Approximate values from a learned model for known or invented materials (not simulated directly).

dimolybdenum carbide (111) covered by aluminum(001)
functional: ML-r2SCAN+rVV10
remark: this method failed a lab check
work of separation: 3.31 J/m²

tetragonal Y48Ta5V15Sb4 in P-42m
functional: ML-r²SCAN
predicted band gap: 0.00 eV

tetragonal Sr2ZnIn3Po2 in I-42m
functional: ML-r2SCAN+rVV10
formation energy: -0.68 eV/atom

Sr3TeSe2 in C2/c
functional: ML-r²SCAN
formation energy: -2.24 eV/atom

monoclinic V4TaRh5 in Cm
functional: ML-r²SCAN
plasma frequency: 2.82 eV

orthorhombic SrSiON in Pmc2_1, (110) surface
functional: ML-r²SCAN
ionization potential: 2.87 eV

Y2Co(SO4)2(CO3)2 in Pc
functional: ML-HSE
electronic permittivity: 2.67

orthorhombic La5SiBi2 in Pnma, (121) surface
functional: an ML model of the study of adsorption in HSE06+D4 (starting from r2SCAN+rVV10's structures)
adsorption energy of COOH by HSE06+D4: -3.05 eV

cubic Cu9Al3Ge in P-43m, vacancy-mediated copper self-diffusion, path: the easiest
functional: ML-r2SCAN on a learned potential's paths
migration barrier: 0.62 eV

In0.75Ga0.25As0.5Sb0.5/Zn0.6875Hg0.3125S on GaSb(001)
functional: ML-HSE06 + spin-orbit coupling
remark: this method failed a lab check
hole barrier from the first layer into the second: 1.00 eV

Ge42Si10Se30Te18 glass
functional: ML-r2SCAN+D3
remark: a learned potential made the glass
formation energy: -0.05 eV/atom

rhombohedral LaPtGa in R-3m
functional: ML-r2SCAN, quasi-harmonic to first order
mean linear thermal expansion at 300 K by r2SCAN: 11.1 10⁻⁶/K

amorphous Fe86B9Hf5
functional: ML-r²SCAN
remark: a learned potential made the glass
formation energy: 0.07 eV/atom

1L-InSe contacted by rhodium(111)
functional: ML-r2SCAN+rVV10 with HSE06 band edges
remark: this method failed a lab check
electron barrier: 0.52 eV

CuGa2 contact to InAlAs2(001)
functional: ML-r2SCAN with HSE06 band edges
remark: this method failed a lab check
electron barrier: 0.64 eV

monoclinic Ag5PaO5 in C2/m
functional: ML-r²SCAN
hole mass: 2.06 m_e

Al7S10 in R32
functional: ML-r2SCAN+rVV10
electron effective mass: 1.18 m_e

rhombohedral Gd6SO12 in R-3, neutral oxygen monovacancy, O-rich
functional: ML-r²SCAN
formation energy: 3.29 eV

mawbyite (PbFe2(AsO4)2(OH)2), (101) surface, from the bulk band edges
functional: ML-HSE
ionization potential: 8.11 eV

trigonal CsK2Gd(PO4)2 in P-3m1
functional: ML-HSE
predicted band gap: 6.52 eV

triclinic Ca7Th4Tc4PbO24 in P1
functional: ML-r²SCAN
hole mass: 8.7 m_e

tetragonal Sr4Ca2MgZn2Sb6 in I-42d
functional: ML-r2SCAN+rVV10
predicted band gap: 0.68 eV

tetragonal Ba3GeO5 in P4/mcc, at 300 K
functional: ML-r²SCAN
isotopically pure lattice thermal conductivity: 1.35 W/(m K)

rhombohedral Pd2TaB6 in R-3m, (01-12) surface
functional: ML-r²SCAN
work function: 4.95 eV

monoclinic SnAs2O4 in P2_1/c, (11-3) surface
functional: ML-r2SCAN+rVV10
ionization potential: 5.54 eV

orthorhombic Au2ZrAs in Cmcm
functional: ML-r²SCAN
plasma frequency: 3.57 eV

rhombohedral Ca3Si2S4 in R-3m
functional: ML-r²SCAN
electron effective mass: 0.44 m_e

hexagonal WCo3 in P6_3/mmc, (11-22) surface
functional: ML-r²SCAN
surface energy: 3.00 J/m2

1L-α-In2Se3 (octahedral indium down) contacted by cobalt(0001)
functional: ML-r2SCAN+rVV10 with HSE06 band edges
remark: this method failed a lab check
electron barrier: -0.31 eV

AuZn contact to aluminum nitride (000-1)
functional: ML-r2SCAN with HSE06 band edges
remark: this method failed a lab check
electron barrier: 3.34 eV

1L-WSSe (Se side down) contacted by vanadium nitride (100)
functional: ML-r2SCAN+rVV10 with HSE06 band edges
remark: this method failed a lab check
electron barrier: 0.57 eV

tetragonal CuAu2TaTe4 in P-42m, interstitial platinum atom
functional: an ML model of the study of a defect (r2SCAN+rVV10, against HSE06's band edges)
remark: further charges may be stable
defect's formation energy in mid-gap, under the growth that favours it: 1.68 eV